Machine-learning estimates, not calculations

{"formula": "Pnma CoB(001) on Im-3m Ta(100)", "xc": "ML-predicted r²SCAN+rVV10", "interface separation energy [J m-2]": 4.7}
{"formula": "Cmcm HfGe2(010) on P-421m BaSe3(100)", "xc": "ML-predicted r²SCAN+rVV10", "remark": "this method failed a lab check: work of separation", "interface separation energy [J m-2]": 2}
{"formula": "PtSe2(0001) grown on Sr3GaN3(0001)", "xc": "ML-predicted r²SCAN+rVV10", "remark": "this method failed a lab check: work of separation", "interface separation energy [J m-2]": 0.7}
{"formula": "P6/mmm TiB2(10-12) on P4/mcc NbTe4(100)", "xc": "ML-predicted r²SCAN+rVV10", "interface separation energy [J m-2]": 1.9}
{"formula": "Mg(0001)/SrMoO3(110)", "xc": "ML-predicted r²SCAN+rVV10", "remark": "this method has passed no lab check, and failed one on pairs that react", "work of interfacial separation per unit area [J m-2]": 1.5}
{"formula": "Pd7Se4(010) grown on NiSi(001)", "xc": "ML-predicted r²SCAN+rVV10", "interface separation energy [J m-2]": 2.8}
{"formula": "Pm-3m LaB6(111) on Pnma CoB(001)", "xc": "ML-predicted r²SCAN+rVV10", "interface separation energy [J m-2]": 3.3}
{"formula": "Cu3Au(111)/Zr-ended Zr2SnC(0001)", "xc": "ML-predicted r²SCAN+rVV10", "remark": "this method has passed no lab check, and failed one on pairs that react", "work of interfacial separation per unit area [J m-2]": 3.8}